Predictions of a model fitted to DFT (not simulated directly)

formula  space group  method  n at 589 nm
NaCl  Fm-3m  ML-r2SCAN+rVV10 shifted to the HSE06 gap  1.60
SrCo2AcP3O12  Imma, orthorhombic  ML-r2SCAN+U shifted to the HSE06 gap  1.76
La2PH2Br  P-3m1, trigonal  ML-r2SCAN shifted to the HSE06 gap  3.08
Al2BeGe2As4  P21/c, monoclinic  ML-r2SCAN+rVV10 shifted to the HSE06 gap  3.79
C14H10INO2  P21, monoclinic  ML-r2SCAN+rVV10 shifted to the HSE06 gap  1.96
strontium titanium oxide  Imma, orthorhombic  ML-r2SCAN shifted to the HSE06 gap  2.33
C16H6O10V2  I4122  ML-r2SCAN+rVV10 shifted to the HSE06 gap  1.97
Bi2NdK3S6  C2/m, monoclinic  ML-r2SCAN+rVV10 shifted to the HSE06 gap  2.74
Cd3Ag2Cl8  C2/m, monoclinic  ML-r2SCAN+rVV10 shifted to the HSE06 gap  1.89
P16H28N2O5S  P1  ML-r2SCAN+rVV10 shifted to the HSE06 gap  1.87
WTe3O12  R-3, rhombohedral  ML-r2SCAN shifted to the HSE06 gap  2.21
MnSrTe2  P21/c, monoclinic  ML-r2SCAN shifted to the HSE06 gap  2.80
Cs2Cd3Se4  Ibam  ML-r2SCAN+rVV10 shifted to the HSE06 gap  2.41
Ca2YCoO5  Cmc21  ML-r2SCAN+U shifted to the HSE06 gap  2.06
ZnSnB2O6  R-3, rhombohedral  ML-r2SCAN shifted to the HSE06 gap  1.82
SnMg3BaN4  Cm, monoclinic  ML-r2SCAN shifted to the HSE06 gap  2.52